These calculated values have been blurred a little, so none is exact

compound, space group, case, functional, "binding energy (Fermi energy at mid-gap, > 0 is attractive) [eV]"
monoclinic HfO2, P21/c, Lu on Hf's site next to interstitial Cu, approximate HSE06, 0.41